Within ML-HSE06, Ca2NiNbSe6 (P21/m) is found to have an estimated energy band gap of 0.00 eV.
Within ML-HSE06, InZn2LiTeS3 (P2/m, no. 10) is found to have an estimated energy band gap of 2.07 eV.
Co2Ni4KRbO12 (C2/m, no. 12) was studied in ML-HSE06, where its estimated energy band gap equals 2.88 eV.
Within ML-HSE06, ThAl4C4 (P4/n) is found to have an estimated energy band gap of 0.71 eV.
Within ML-HSE06, TlMgBa4I3O15 (P63mc, no. 186) is found to have an estimated energy band gap of 3.65 eV.
CoSI (Pmmn, no. 59) was studied in ML-HSE06, where its estimated energy band gap equals 0.16 eV.
Within ML-HSE06, CaLi2Cl2F10 (C2/m, no. 12) is found to have an estimated energy band gap of 4.96 eV.
the gallium aluminum phosphide GaAl2P3 (Cmc21, no. 36) was studied in ML-HSE06, where its estimated energy band gap equals 2.47 eV.
Within ML-HSE06, Na4Bi3MnS8 (R-3m) is found to have an estimated energy band gap of 0.00 eV.
Within ML-QSGW, the silver gold sulfide AgAuS2 (P21/c, no. 14) is found to have an estimated energy band gap of 1.42 eV.
Within ML-HSE06, MgCd2PI3 (Pm) is found to have an estimated energy band gap of 2.48 eV.
the tin indium chloride SnIn2Cl4 (P4/nbm, no. 125) was studied in ML-HSE06, where its estimated energy band gap equals 2.31 eV.
Rb2Bi(MoO4)2·6H2O (P21/c) was studied in ML-HSE06, where its estimated energy band gap equals 4.25 eV.
Within ML-HSEsol, In26AuSb26I (R3m, no. 160) is found to have an estimated energy band gap of 0.06 eV.
Within ML-HSE06, the lanthanum titanium indium oxide La7Ti16InO32 (P2, no. 3) is found to have an estimated energy band gap of 1.24 eV.
Np2Fe3IrSe3O3 (Pna21) was studied in ML-HSE06, where its estimated energy band gap equals 1.02 eV.
Within ML-HSE06, Nb4SnRb2B8O24 (P1, no. 1) is found to have an estimated energy band gap of 3.87 eV.
the sodium phosphide Na7P3 (P21/m, no. 11) was studied in ML-HSE06, where its estimated energy band gap equals 0.67 eV.
LaNi2O4 (P-62m) was studied in ML-HSE06, where its estimated energy band gap equals 0.88 eV.
Within ML-HSE06, the lanthanum scandium aluminum oxide La3Sc2Al3O12 (Ia-3d, no. 230) is found to have an estimated energy band gap of 5.50 eV.
Within ML-HSE06, intermetallic GaNiRh (Fd-3m, no. 227) is found to have an estimated energy band gap of 0.00 eV.
Ga2MgSiSb4 (I-4, no. 82) was studied in ML-HSE06 with spin-orbit coupling, where its estimated energy band gap equals 0.81 eV.
the magnesium aluminum vanadium oxide MgAl4VO8 (R3m, no. 160) was studied in ML-HSE06, where its estimated energy band gap equals 2.40 eV.
the barium strontium copper oxide BaSrCuO3 (Imm2, no. 44) was studied in ML-HSE06, where its estimated energy band gap equals 2.82 eV.